Rough figures, taken from calculations and perturbed at random

{"formula": "rutile SnO2", "sg": "#136", "case": "Sb incorporated on the Sn sublattice paired with a vacant O site", "xc": "approximate HSE06", "trap level E_t − E_v (3+/+) [eV]": 1.55}
{"formula": "low quartz (SiO2)", "case": "Al incorporated on the Si sublattice paired with the Li interstitial", "xc": "approximate HSE06", "trap level E_t − E_v (+/0) [eV]": -0.11}
{"formula": "Hf1 O4 Zr1", "sg": "#7", "case": "Si incorporated on the Hf sublattice paired with W incorporated on the Hf sublattice, chemically ordered alloy", "xc": "approximate HSE06", "complex binding energy ((Si_Hf-W_Hf)^{•••} formed from Si_Hf^{•} + W_Hf^{••}, > 0 is attractive) [eV]": 0.31}
{"formula": "α-Al2O3", "case": "Ga incorporated on the Al sublattice paired with Hf incorporated on the Al sublattice", "xc": "approximate HSE06", "complex binding energy ((Ga_Al-Hf_Al)^{•} formed from Ga_Al^{×} + Hf_Al^{•}, > 0 is attractive) [eV]": 0.22}